# Predictions of a model fitted to DFT for possibly hypothetical materials

At the ML-r2SCAN+rVV10 level, glassy (HfO<sub>2</sub>)<sub>0.726</sub>(Al<sub>2</sub>O<sub>3</sub>)<sub>0.146</sub>(Y<sub>2</sub>O<sub>3</sub>)<sub>0.127</sub> (remark: a learned potential made the glass) shows a mean coordination of the cations of 6.04.
At the ML-r2SCAN+rVV10 level, glassy Si<sub>0.84</sub>Mg<sub>0.13</sub>B<sub>0.03</sub>O<sub>1.026</sub>N<sub>0.553</sub> (remark: a learned potential made the glass) shows a mean coordination of the cations of 4.03.
At the ML-r2SCAN+rVV10 level, glassy (ZnO)<sub>0.775</sub>(Ga<sub>2</sub>O<sub>3</sub>)<sub>0.124</sub>(SnO<sub>2</sub>)<sub>0.101</sub> (remark: a learned potential made the glass) shows a mean coordination of the cations of 4.41.
At the ML-r2SCAN+rVV10 level, glassy (TiO<sub>2</sub>)<sub>0.847</sub>(PbO)<sub>0.133</sub>(Ta<sub>2</sub>O<sub>5</sub>)<sub>0.02</sub> (remark: a learned potential made the glass) shows a mean coordination of the cations of 5.80.
According to ML-r2SCAN+rVV10, glassy (HfO<sub>2</sub>)<sub>0.7</sub>(GeO<sub>2</sub>)<sub>0.26</sub>(ZrO<sub>2</sub>)<sub>0.04</sub> (remark: a learned potential made the glass) has a mean coordination of the cations of 5.89.
According to ML-r2SCAN+rVV10, glassy (Al<sub>2</sub>O<sub>3</sub>)<sub>0.491</sub>(In<sub>2</sub>O<sub>3</sub>)<sub>0.155</sub>(SnO<sub>2</sub>)<sub>0.276</sub>(Ga<sub>2</sub>O<sub>3</sub>)<sub>0.078</sub> (remark: a learned potential made the glass) has a mean coordination of the cations of 5.00.
At the ML-r2SCAN+rVV10 level, glassy Al<sub>0.54</sub>Si<sub>0.41</sub>B<sub>0.05</sub>O<sub>0.817</sub>N<sub>0.592</sub> (remark: a learned potential made the glass) shows a mean coordination of the cations of 4.12.
At the ML-r2SCAN+rVV10 level, amorphous Zr70Ca30 oxynitride with 45% N (remark: a learned potential made the glass) shows a mean coordination of the cations of 5.66.
At the ML-r2SCAN+rVV10 level, amorphous Lu37Ba33Sc30 oxide (remark: a learned potential made the glass) shows a mean coordination of the cations of 5.85.
According to ML-r2SCAN+rVV10, glassy (PbO)<sub>0.878</sub>(La<sub>2</sub>O<sub>3</sub>)<sub>0.058</sub>(ZrO<sub>2</sub>)<sub>0.063</sub> (remark: a learned potential made the glass) has a mean coordination of the cations of 4.40.
According to ML-r2SCAN+rVV10, glassy Li<sub>2</sub>O (remark: a learned potential made the glass) has a mean coordination of the cations of 3.93.
According to ML-r2SCAN+rVV10, amorphous Si94Au6 oxynitride with 23% N (remark: a learned potential made the glass) has a mean coordination of the cations of 4.05.